Estimated by a model fitted to DFT

At the estimated HSE06 level, a Sc–Co defect pair (Sc_Hf–Co_i) in orthorhombic hafnium oxide (space group Pca21) shows a binding energy (positive if they attract) (Sc_Hf(0) + Co_i(+3) → Sc_Hf–Co_i(+3)) of 0.56 eV.
According to ML-HSE06, a Re–N defect pair (Re_Ga–N_i) in gallium nitride (remark: shallow levels aren't counted) has a transition level above valence band (+1/0) of 2.34 eV.
At the ML-estimated HSE06 level, migration of the Li_Al–V_Al pair in aluminum nitride (5- charge state) shows a migration barrier of 2.11 eV.
At the ML-estimated HSE06 level, a Na–Si defect pair (Na_i–Si_i) in silicon shows a binding energy (positive if they attract) (Na_i(+1) + Si_i(0) → Na_i–Si_i(+1)) of 0.56 eV.